# Output of a DFT surrogate for possibly hypothetical materials (not first-principles results)

We ran ML-r2SCAN+rVV10 on KLaGeSe4 (space group P21) (at 300 K) and found that its median group velocity of heat-carrying phonons is 1.57 km/s.
When La2AlCrBi15O30 (space group Cm, #8) (absolute temperature 300 K) is calculated with ML-r2SCAN+U, the median group velocity of heat-carrying phonons is 1.51 km/s.
We ran ML-r2SCAN+rVV10 on GdLu2Al5O12 (space group I4_1/acd, #142) (absolute temperature 300 K) and found that its median group velocity of heat-carrying phonons is 3.46 km/s.
We ran ML-r2SCAN meta-GGA on GeNb2S4 (space group Pnnm) (at 300 K) and found that its median group velocity of heat-carrying phonons is 2.94 km/s.